Estimates, from a fitted model

Columns: ML-estimated static dielectric constant; ML-estimated highest phonon frequency [cm⁻¹]
LuO₈RbSe₂: 7.8 960
Bi₂Co₂Al₂O₉: 15 840
SrSn0.7Te0.3O3: 17 750
SrPTe₂O₈: 14 1000
As₂H₅AgO₈: 6.8 2400
Co₂SrGe₂O₇: 9 860
WAgNaO₄ (#227): 8.0 890
CoRb₂O₂: 8 600